# Neural-network predictions for real and hypothetical materials (not first-principles results)

At the ML model of a dielectric-dependent hybrid+SOC level, the β-Al$_{1.5}$In$_{0.5}$O$_{3}$/β-Al$_{0.75}$In$_{0.25}$GaO$_{3}$ interface on β-Al$_{1.5}$Ga$_{0.5}$O$_{3}$(001) (remark: this method failed a lab check) shows a conduction band offset ΔE$_{c}$ (positive if lower in the first layer) of -0.3 eV.
At the ML model of a dielectric-dependent hybrid+SOC level, the CaZrO$_{3}$/Ba$_{0.5}$Sr$_{0.5}$TiO$_{3}$ interface on YScO$_{3}$(001) (remark: this method failed a lab check) shows a conduction band offset ΔE$_{c}$ (positive if lower in the first layer) of -2.1 eV.
At the ML model of a dielectric-dependent hybrid+SOC level, the β-Al$_{0.75}$In$_{0.5}$Ga$_{0.75}$O$_{3}$/β-Al$_{0.75}$Ga$_{1.25}$O$_{3}$ interface on β-Al$_{0.75}$Ga$_{1.25}$O$_{3}$(−201) (remark: this method failed a lab check) shows a conduction band offset ΔE$_{c}$ (positive if lower in the first layer) of 0.5 eV.
According to an ML model of a dielectric-dependent hybrid+SOC, the PbHfO$_{3}$/LaSc$_{0.5}$Lu$_{0.5}$O$_{3}$ interface on Ba$_{0.5}$Pb$_{0.5}$Sn$_{0.5}$Ti$_{0.5}$O$_{3}$(001) (remark: this method failed a lab check) has a conduction band offset ΔE$_{c}$ (positive if lower in the first layer) of 2.6 eV.
According to an ML model of a dielectric-dependent hybrid+SOC, the PbZr$_{0.5}$Ti$_{0.5}$O$_{3}$/KTa$_{0.5}$Nb$_{0.5}$O$_{3}$ interface on LaInO$_{3}$(001) (remark: this method failed a lab check) has a conduction band offset ΔE$_{c}$ (positive if lower in the first layer) of -0.8 eV.
According to an ML model of a dielectric-dependent hybrid+SOC, the BaHf$_{0.5}$Ti$_{0.5}$O$_{3}$/SrZrO$_{3}$ interface on BaHf$_{0.5}$Ti$_{0.5}$O$_{3}$(001) (remark: this method failed a lab check) has a conduction band offset ΔE$_{c}$ (positive if lower in the first layer) of 1.3 eV.
According to an ML model of a dielectric-dependent hybrid+SOC, the KTaO$_{3}$/K$_{0.5}$Na$_{0.5}$Ta$_{0.75}$Nb$_{0.25}$O$_{3}$ interface on SrHfO$_{3}$(001) (remark: this method failed a lab check) has a conduction band offset ΔE$_{c}$ (positive if lower in the first layer) of -0.2 eV.
At the ML model of a dielectric-dependent hybrid+SOC level, the PbTiO$_{3}$/AgTaO$_{3}$ interface on KSbO$_{3}$(001) (remark: this method failed a lab check) shows a conduction band offset ΔE$_{c}$ (positive if lower in the first layer) of 0.3 eV.
According to an ML model of a dielectric-dependent hybrid+SOC, the SrSnO$_{3}$/Sr$_{0.5}$Ca$_{0.5}$HfO$_{3}$ interface on LaScO$_{3}$(001) (remark: this method failed a lab check) has a conduction band offset ΔE$_{c}$ (positive if lower in the first layer) of 2.4 eV.
According to an ML model of a dielectric-dependent hybrid+SOC, the β-Al$_{0.25}$In$_{0.5}$Ga$_{1.25}$O$_{3}$/β-Al$_{1.5}$In$_{0.25}$Ga$_{0.25}$O$_{3}$ interface on β-Ga$_{2}$O$_{3}$(010) (remark: this method failed a lab check) has a conduction band offset ΔE$_{c}$ (positive if lower in the first layer) of 1.3 eV.
At the ML model of a dielectric-dependent hybrid+SOC level, the NaNbO$_{3}$/LaSc$_{0.75}$Lu$_{0.25}$O$_{3}$ interface on SrHf$_{0.5}$Ge$_{0.5}$O$_{3}$(001) (remark: this method failed a lab check) shows a conduction band offset ΔE$_{c}$ (positive if lower in the first layer) of 3.1 eV.
At the ML model of a dielectric-dependent hybrid+SOC level, the β-AlGaO$_{3}$/β-Al$_{0.75}$Ga$_{1.25}$O$_{3}$ interface on β-Al$_{1.25}$In$_{0.5}$Ga$_{0.25}$O$_{3}$(−201) (remark: this method failed a lab check) shows a conduction band offset ΔE$_{c}$ (positive if lower in the first layer) of -0.2 eV.
At the ML model of a dielectric-dependent hybrid+SOC level, β-Al0.75Ga1.25O3/β-Al0.5In0.5GaO3 on β-Ga2O3(−201) (remark: this method failed a lab check) shows a conduction band offset ΔE$_{c}$ (positive if lower in the first layer) of -0.5 eV.
According to an ML model of a dielectric-dependent hybrid+SOC, the β-Al$_{1.25}$Ga$_{0.75}$O$_{3}$/β-Al$_{1.5}$Ga$_{0.5}$O$_{3}$ interface on β-Ga$_{2}$O$_{3}$(−201) (remark: this method failed a lab check) has a conduction band offset ΔE$_{c}$ (positive if lower in the first layer) of 0.2 eV.
According to an ML model of a dielectric-dependent hybrid+SOC, Y0.5Bi0.5Ga0.25Lu0.75O3/AgTa0.25Nb0.75O3 on SrTiO3(001) (remark: this method failed a lab check) has a conduction band offset ΔE$_{c}$ (positive if lower in the first layer) of -2.1 eV.
At the ML model of a dielectric-dependent hybrid+SOC level, the PbSnO$_{3}$/La$_{0.5}$Y$_{0.5}$ScO$_{3}$ interface on KTaO$_{3}$(001) (remark: this method failed a lab check) shows a conduction band offset ΔE$_{c}$ (positive if lower in the first layer) of 2.7 eV.